BaPdMoO$_{6}$(0001) surface [P312], from the bulk band edges; ML-DFT (r2SCAN); ionization energy 3.86 eV
Li$_{2}$CdGeS$_{4}$(1 1 0) surface [I-42m], from the bulk band edges; ML-hybrid DFT (HSE06); ionization energy 7.04 eV
CrO2F2 [P21/c], (100) surface, from the bulk band edges; ML-hybrid DFT (HSE06); ionization energy 10.16 eV
NaAg$_{3}$HfS$_{4}$(1 0 0) surface [P-43m], from the bulk band edges; ML-DFT (r2SCAN); ionization energy 4.43 eV
ZnTaAsO$_{6}$(10-12) surface [P-31c], from the bulk band edges; ML-DFT (r2SCAN); ionization energy 8.06 eV
Ba3Ni2O5 [Immm], (112) surface, from the bulk band edges; ML-hybrid DFT (HSE06); ionization energy 4.33 eV
NaBaPO$_{4}$(0 0 1) surface [Pnma], from the bulk band edges; ML-hybrid DFT (HSE06); ionization energy 5.64 eV
Na2BiInTe4 [R-3m], (0001) surface, from the bulk band edges; ML-hybrid DFT (HSE06); ionization energy 3.68 eV
NaPrSnSe$_{3}$(2 0 1) surface [C2], from the bulk band edges; ML-r2SCAN+rVV10 (remark: 4f levels left out); ionization energy 4.59 eV
LuYMgSnO6 [Pc], (001) surface, from the bulk band edges; ML-DFT (r2SCAN); ionization energy 5.94 eV
Sr$_{6}$Ti$_{4}$Cr$_{3}$Sn$_{3}$O$_{24}$(0001) surface [P3], from the bulk band edges; ML-hybrid DFT (HSE06); ionization energy 5.14 eV
ZnSnO$_{2}$(1 1 0) surface [I-42d], from the bulk band edges; ML-DFT (r2SCAN); ionization energy 5.28 eV
U$_{3}$Nb$_{9}$Te$_{15}$S$_{5}$Br$_{28}$(1 0 0) surface [P2$_{1}$/m], from the bulk band edges; ML-hybrid DFT (HSE06); ionization energy 5.93 eV
Sc$_{2}$Te$_{2}$Se(1 1 0) surface [C2/c], from the bulk band edges; ML-hybrid DFT (HSE06); ionization energy 5.42 eV
Sr3(AsO4)2 [R-3m], (10-11) surface, from the bulk band edges; ML-DFT (r2SCAN); ionization energy 5.24 eV
Li$_{25}$AgTe$_{9}$S$_{4}$(10-14) surface [R-3m], from the bulk band edges; ML-r2SCAN+rVV10; ionization energy 4.35 eV
SrAsO$_{3}$(0 1 1) surface [P1], from the bulk band edges; ML-DFT (r2SCAN); ionization energy 5.71 eV
ordered Ga$_{0.75}$Al$_{0.25}$N(1 1 0) surface [Pmn2$_{1}$], from the bulk band edges; ML-hybrid DFT (HSE06); ionization energy 6.55 eV
Mg$_{3}$(HPO$_{4}$)(SeO$_{3}$)$_{2}$·H$_{2}$O(2 1 -1) surface [P-1], from the bulk band edges; ML-DFT (r2SCAN); ionization energy 7.45 eV
Y6PdO12 [R-3], (21-31) surface, from the bulk band edges; ML-hybrid DFT (HSE06); ionization energy 6.65 eV
LuCuO3 [Pnma], (100) surface, from the bulk band edges; ML-r2SCAN+U; ionization energy 6.41 eV
PrSiP3 [Pna21], (100) surface, from the bulk band edges; ML-DFT (r2SCAN) (remark: 4f levels left out); ionization energy 4.68 eV
Mg$_{3}$SiI$_{2}$(0 0 1) surface [Fddd], from the bulk band edges; ML-r2SCAN+rVV10; ionization energy 4.56 eV
Zn2PN3 [Cmc21], (130) surface, from the bulk band edges; ML-hybrid DFT (HSE06); ionization energy 6.39 eV